Estimated by a model fitted to DFT

Compound, Case, Theory, Remark, (0/-1) level relative to the valence band maximum [eV]
diamond cubic Si, Pd_Si–Siᵢ center, ML-predicted hybrid DFT (HSE06), shallow levels aren't counted, 0.96